# Properties predicted by machine learning for materials that may not exist (not simulated directly)

NbVB4 (space group P6/mmm, #191); ML-r2SCAN; volume: 8.5 Å³/atom
Mg6AlSn (space group P4/mmm, #123); ML-r2SCAN; absorptive part ε2 of the interband dielectric function averaged from 800 to 2500 nm: 38
Na4Zn2PtPbO8 (space group I-4, #82); ML-r2SCAN; energy separation to the next conduction band: 2.5 eV
MgIr7 (space group Fm-3m, #225); ML-r2SCAN; absorptive part of the interband relative permittivity at 1.25 eV: 49
Ti2PtAg3 (space group P4mm, #99); ML-r2SCAN; ρ0λ along the best axis: 19 ×10⁻¹⁶ Ω m²
SrMgUO5 (space group C2/c, #15); ML-r²SCAN shifted to the HSE06 gap with spin–orbit coupling; Δn (long-wavelength limit): 0.05
non-crystalline Sn0.56Zr0.25La0.19O1.91; ML-r²SCAN+rVV10 (remark: a learned potential made the glass); ⟨CN_cation⟩: 6.2
Dy2ReO5 (space group P4/n, #85); ML-r2SCAN; vibrational Helmholtz free energy at 200 K: 49 meV/atom
TiTa(AsO4)3 (space group R3c, #161); ML-r2SCAN; max. shear d coefficient: 3.0 pC/N
LiBaUN3 (space group P21/m, #11); ML-HSE06; estimated direct gap Eg,dir with spin-orbit coupling included: 2.1 eV
TiCoNi2 (space group P-4m2, #115); ML-r2SCAN; absorptive part of the interband relative permittivity at 5 eV: 7.6
Fe4Cu3NiP4O20 (space group P-1, #2); ML-r²SCAN+U; energy separation to the next valence band of the same spin: 0.06 eV